Estimates, from a fitted model

# ML-estimated linear thermal expansion coefficient [10⁻⁶/K]; ML-estimated Young's modulus [GPa]
LuCuSe₂: 11.4 74
Cu₂Ta₃S₄: 9.2 146
Sn(SeO4)2: 14.0 63
LaSr₃SbO₆: 12.2 102
ZnSb₂H₂F₁₄: 25.0 31.3
trigonal Sr₃MgTa₂O₉ (P3̄m1): 8.7 220
Na₂N₀.₆₂₃₃Ga₀.₀₁₂₇C₀.₂₀₄: 32.3 30.3
CuHg₂GaS₄: 7.1 64
rhombohedral Li₂RhGe (R3̄m): 17.5 99
RbSrC₃N₅: 22.8 39.6
ErNi₃B₂: 10.0 252
SeF₄: 35.9 17.9
NdCr₀.₈Mg₀.₂O₃: 8.4 238
NdCrTeO₆: 6.1 175
Ba₄Mg₂CuF₁₄: 15.5 82
Na₄HfH₁₀N₃: 28.4 40.8